Machine-learning estimates, not calculations

Q: What does surrogate HSE06 give for the Ni interstitial next to substitutional Cu on the Ga site in zinc-blende GaAs (F-43m)?
A: The binding energy (positive if they attract) (Fermi level at the valence band's top) is 0.95 eV.

Q: What does ML-predicted HSE06 give for the nearest-neighbour pair of Sr occupying one Ga site and Co at an interstitial site in wurtzite GaN (P63mc)?
A: The binding energy (positive if they attract) (Sr_Ga(-1) + Co_i(+2) → Sr_Ga–Co_i(+1)) is 1.34 eV.

Q: What does surrogate HSE06 give for the In_Al-Li_Al pair in wurtzite AlN?
A: The neutral-state association energy is 0.08 eV.

Task: estimate the estimated HSE06 result for the Pd_Si-Pd_Si complex in Si-I.
Answer: energy lowering upon pairing, Pd_Si(-1) + Pd_Si(0) → Pd_Si–Pd_Si(-1) 1.25 eV

Q: What does ML-estimated HSE06 give for Fe in place of one Hf atom next to a Re atom occupying a Hf site in HfZrO4 (Pc) (an ordered alloy)?
A: The pair binding energy at total charge -3 is -0.08 eV.

Q: What does ML-estimated HSE06 give for a vacancy of Zn next to interstitial C in wurtzite ZnO?
A: The binding energy of the pair in charge state +1 is 4.17 eV.

Q: What does ML-estimated HSE06 give for a nearest-neighbor pair of a Cl interstitial and substitutional In on the Mo sublattice in bulk 2H-MoS2?
A: The binding energy of the -1 complex is 1.26 eV.

Q: What does estimated HSE06 give for a complex of In on the Si site and a vacancy on the N site in beta-Si3N4 (P63/m)?
A: The E_B (neutral) is 4.76 eV.

Task: estimate the estimated HSE06 result for the Ca_Ga-V_Ga pair in β-Ga2O3.
Answer: binding energy (Fermi level at the conduction band's bottom) -0.66 eV

Q: What does ML-estimated HSE06 give for a Mg_Al substitution next to Si replacing an O atom in α-Al2O3 (R-3c)?
A: The stabilization energy of the pair in Mg_Al(-1) + Si_O(+1) → Mg_Al–Si_O(0) is 0.76 eV.

Task: estimate the surrogate HSE06 result for the As_O-Hf_Si complex in quartz (SiO2) (P3221).
Answer: energy lowering upon pairing, As_O(+2) + Hf_Si(0) → As_O–Hf_Si(+2) 1.68 eV

Q: What does ML-estimated HSE06 give for a carbon atom occupying a tungsten site paired with a carbon interstitial in bulk 2H-WSe2?
A: The reaction energy gain for C_W(-1) + C_i(+2) → C_W–C_i(+1) is 2.68 eV.

Q: What does surrogate HSE06 give for a Mg_Zn substitution beside La on the Zn site in InGaZnO4 (P2/m) (an ordered alloy)?
A: The binding energy for La_Zn(+1) + Mg_Zn(0) → La_Zn–Mg_Zn(+1) is 0.07 eV.

Q: What does ML-HSE06 give for the Be_Si-Cl_i complex in 4H-SiC (P63mc)?
A: The binding energy for Be_Si(-1) + Cl_i(+1) → Be_Si–Cl_i(0) is 2.26 eV.

Q: What does ML-HSE06 give for the Ag_Ga-F_i pair in zinc-blende GaSb (F-43m)?
A: The pair binding energy at total charge -2 is -0.01 eV.

Q: What does ML-HSE06 give for the S_O-V_Sn complex in α-SnO (P4/nmm)?
A: The neutral-state association energy is 1.48 eV.

Q: What does surrogate HSE06 give for a Cl_O substitution paired with a Ti atom at an interstitial site in rutile TiO2 (P42/mnm)?
A: The binding energy (positive if they attract) (Fermi level at mid-gap) is -0.03 eV.

Q: What does ML-predicted HSE06 give for the Be_Cd-Cr_i complex in zinc-blende CdTe (F-43m)?
A: The binding energy when E_F lies at mid-gap is 0.18 eV.

Q: What does ML-HSE06 give for the P_Hf-V_Hf complex in HfO2 (Pca21)?
A: The energy lowering upon pairing, P_Hf(+1) + v_Hf(-1) → P_Hf–v_Hf(0) is 1.09 eV.

Q: What does ML-HSE06 give for zinc in place of one calcium atom beside boron substituting for calcium in fluorite CaF2?
A: The binding energy (positive if they attract) (Fermi level at the conduction band's bottom) is 0.51 eV.

Q: What does ML-predicted HSE06 give for a vacancy on the O sublattice adjacent to substitutional Fe on the Sn site in rutile SnO2?
A: The association energy for Fe_Sn(0) + v_O(+2) → Fe_Sn–v_O(+2) is 0.45 eV.

Q: What does ML-predicted HSE06 give for a complex of Zn occupying one In site and Cl on the P sublattice at nearest-neighbour separation in zinc-blende InP (F-43m)?
A: The Fermi-level-dependent binding energy at the valence band's top is 0.95 eV.

Task: estimate the estimated HSE06 result for a single C atom replacing Ga and substitutional Ta on the Ga site on neighbouring sites in CuAu-I ordered InGaAs2 (an ordered alloy).
Answer: charge-conserving binding energy for C_Ga(+1) + Ta_Ga(+1) → C_Ga–Ta_Ga(+2) -0.07 eV

Task: estimate the estimated HSE06 result for a complex of Be substituting for Zn and P replacing a Se atom in zinc-blende ZnSe.
Answer: fixed-charge binding energy (q = -1) 0.1 eV

Q: What does estimated HSE06 give for a complex of a copper atom at an interstitial site and a Cu_i interstitial in monoclinic ZrO2 (P21/c)?
A: The binding energy with the Fermi level at mid-gap is 0.22 eV.

Q: What does ML-estimated HSE06 give for one C atom in place of a host S atom immediately neighbouring C substituting for S in tungstenite (WS2) (P63/mmc)?
A: The binding energy of the complex formed via C_S(0) + C_S(0) → C_S–C_S(0) is 1.37 eV.

Q: What does ML-predicted HSE06 give for Ba at a Zn site next to a Nb_Zn substitution in cubic ZnS?
A: The fixed-charge binding energy for Ba_Zn(0) + Nb_Zn(+1) → Ba_Zn–Nb_Zn(+1) is 0.15 eV.

Task: estimate the surrogate HSE06 result for substitutional Cu on the Ge sublattice paired with a Te atom occupying an O site in alpha-quartz GeO2 (P3121).
Answer: Fermi-level-dependent binding energy at mid-gap 3.02 eV